Properties predicted by machine learning for possibly hypothetical materials (not calculations).

[ML-r2SCAN] amorphous Sr₀.₅₈Nb₀.₃₇Pb₀.₀₅O₁.₅₅₅ (remark: a learned potential made the glass): static dielectric constant = 15.0